Approximate values from a learned model:

Within ML-PBEsol with spin–orbit coupling, Fe1 Pd1 W2 [No. 129] is found to have an electron-phonon resistivity at 300 K of 26 μΩ cm.

Al2In3As5 [I41md] was studied in ML-r²SCAN, where its compression modulus equals 62 GPa.

Cu1 In7 Pd2 [No. 139] was studied in ML-r²SCAN, where its shear modulus of elasticity equals 28 GPa.

Ir(001) on Al-ended Ti2AlC(0001) (211 MAX structure) was studied in ML-r2SCAN+rVV10 (remark: this method failed a lab check), where its work of separation equals 5.5 J m-2.